{"formula": "Al4As2I3Br3", "sg": "I-4, tetragonal", "case": "Te_I", "xc": "ML-r²SCAN, against HSE06's band edges", "defect's deepest level, from the nearer band edge [eV]": 1.15}
{"formula": "CaLa4Se6S10", "sg": "P-1, triclinic", "xc": "ML-r²SCAN with spin–orbit coupling", "conduction spin splitting coefficient α [eV Å]": 0.0000}
{"formula": "VZn5Ir6Pd3Au4", "sg": "P-3m1", "xc": "ML-DFT (r2SCAN)", "transverse sound speed [km/s]": 1.96}
{"formula": "Ca3HfP2Se2", "sg": "R-3m, rhombohedral", "xc": "ML-r²SCAN+rVV10 shifted to the HSE06 gap", "direct absorption at 589 nm [per μm]": 10.1}
{"formula": "Pt9In2Ga", "sg": "P4/mmm, tetragonal", "xc": "ML-DFT (r2SCAN)", "reflectance (450 nm) [%]": 63.6}
{"formula": "Ni5(OsO3)4Cl2", "sg": "P-1, triclinic", "xc": "ML-r²SCAN+U", "distance to the next conduction band of its spin [eV]": 0.04}
{"formula": "Rb2H14Pb3O14", "sg": "Pm, monoclinic", "case": "V_Pb, in the growth that favours it most", "xc": "ML-r²SCAN with HSE06 band edges", "remark": "further charges may be stable", "formation energy with Fermi level at valence band top (charge +1) [eV]": 3.28}
{"formula": "Ca3NiPd2Pt6", "sg": "R-3m", "xc": "ML-DFT (r2SCAN)", "interband ε2 (1 eV)": 48.8}
{"formula": "K3BiS3", "sg": "P213, cubic", "xc": "ML-r²SCAN with spin–orbit coupling", "conduction spin splitting [meV]": 13.6}
{"formula": "BaPtTeO6", "sg": "P42nm, tetragonal", "case": "at 300 K", "xc": "ML-DFT (r2SCAN)", "frequency below which heat is carried (90%) [cm-1]": 172}
{"formula": "Sc2NiCoGa4", "sg": "Amm2, orthorhombic", "xc": "ML-DFT (r2SCAN)", "interband ε2 (3 eV)": 14.0}
{"formula": "Au3Sc2Ca2", "sg": "C2, monoclinic", "xc": "ML-DFT (r2SCAN)", "states at the Fermi level [per eV per atom]": 0.703}
{"formula": "LuGe4O4S5", "sg": "I4/mmm", "xc": "ML-DFT (r2SCAN)", "daylight through a 10 nm film [%]": 86.0}
{"formula": "SrAsF5", "sg": "P-1, triclinic", "xc": "ML-DFT (r2SCAN)", "estimated least direct gap slope with log volume [eV]": -0.27}
{"formula": "Hg2Rh9B6", "sg": "P6/mmm, hexagonal", "xc": "ML-DFT (r2SCAN)", "interband ε2 (0.5 eV)": 47}
{"formula": "Nb3Ni2", "sg": "P4/mmm, tetragonal", "xc": "ML-DFT (r2SCAN)", "hydrostatic bulk modulus [GPa]": 196}